Machine-learning estimates, not calculations

| Compound | Symmetry | System | Theory | Remark | Result |
|---|---|---|---|---|---|
| 4H-SiC | - | Be on C's site next to Ti on Si's site | surrogate HSE06 | - | binding energy (positive if they attract) (Be_C(-1) + Ti_Si(0) → Be_C–Ti_Si(-1)) 0.66 eV |
| SnO | P4/nmm | interstitial molybdenum diffusion, tetragonal, charge +2 | ML-predicted r2SCAN | - | migration barrier 1.07 eV |
| BN | F-43m | substitutional Re on the B sublattice beside Hf at a B site | ML-predicted HSE06 | shallow levels aren't counted | transition level for +3/+2 relative to the VBM 1.63 eV |
| Sc2O3 | Ia-3 | migration of interstitial boron, bixbyite, charge -1 | ML-predicted r2SCAN | - | migration barrier 1.68 eV |